Machine-learning estimates (not simulated directly)

Calculations on In0.125Al0.0625Ga0.8125As/In0.875Ga0.125As0.6875P0.3125 on In0.625Al0.375As(001) with ML-HSE06 + SOC yield a predicted Eg(second layer) of 0.7 eV.